Germanium on the arsenic site in As4Mg (space group P4_12_12) was studied in ML-r2SCAN with HSE06 band edges (remark: further charges may be stable), where its charge-state transition level (0/-1) referenced to the VBM equals 0.16 eV.